Rough figures, taken from calculations and perturbed at random.

Density functional theory with approximate r2SCAN puts the E_bind for (Mg_Hf-Sr_Hf)^-4 from Mg_Hf^-2 + Sr_Hf^-2 (> 0 is attractive) for Mg on Hf's site next to Sr on Hf's site in HfO2 (Pca21) at about -0.54 eV.
Density functional theory with approximate r2SCAN+rVV10 with HSE06 band edges puts the valence band offset ΔE_v (positive if lower in SiGe) for InOF(100) (Fddd) on top of SiGe(110) (F-43m) at -3.27 eV.
Method: approximate r2SCAN; property: work of adhesion W_ad for rigid separation; structure: a-Al2O3 covered by crystalline Ti3Pt, with 4.5 O/nm² at the interface (remark: a learned potential made the glass); value: 3.43 J/m2.
When the BaSnO3–Sr0.5Pb0.5SnO3 heterointerface, coherently strained to (001)-oriented Sr0.5Pb0.5SnO3 is treated with approximate dielectric-dependent hybrid + spin-orbit coupling, the valence band offset ΔE_v (positive if lower in Sr0.5Pb0.5SnO3) is about -1.1 eV.
Applied to interstitial Br at the Si/Si0.75Ge0.25(001) interface (1.66×10¹⁴ cm⁻²) (remark: the alloy is an ordered stand-in), approximate HSE06 gives the bulk-to-interface segregation energy ΔE_seg (Si0.75Ge0.25 bulk reference) as about 0.0 eV.
The approximate HSE06 data give the metastable trap depth E_c − E_t (−1/0) for a C dopant on an Al site paired with a C dopant on an Al site in α-aluminum oxide (remark: the host may rearrange around C_Al–C_Al(0); C_Al–C_Al(0) may not be converged) as about 2.5 eV.
Modelling a Ti dopant on a Hf site paired with a F dopant on an O site in polar orthorhombic hafnia (#29) with approximate r2SCAN, one finds that the acceptor ionization energy (−1/0) is 3.89 eV.
In approximate HSE06, the bulk-to-interface segregation energy ΔE_seg (AlAs bulk reference) associated with bismuth substituted for arsenic at the interface of AlAs grown on GaAs(001) (1.56×10¹⁴ cm⁻²) is about -0.34 eV.
Going by approximate HSE06, the barrier to migration along the (0 0 1) plane for diffusion of interstitial Sb in rhombohedral lithium tantalate (#161, 5+ charge state) should be 4.5 eV.
Applied to As in place of Ge or Si at the interface of Si on Si0.75Ge0.25(001) (1.66×10¹⁴ per cm²) (remark: the alloy is an ordered stand-in), approximate r2SCAN gives the dopant energy in bulk Si relative to bulk Si0.75Ge0.25 as -0.08 eV.
Checked the approximate r2SCAN+rVV10 with HSE06 band edges conduction band offset ΔE_c (positive if lower in SiC) for WS2(0001) (P6_3/mmc) on top of 6H SiC(0001)B and got -1.24 eV.
